amorphous Bi-Au (23 at.% Au, balance Bi, density 1.827 g/cm³) / ML-r2SCAN+rVV10 (remark: a learned potential made the glass; the potential biases the coordination) / average coordination number: 4.1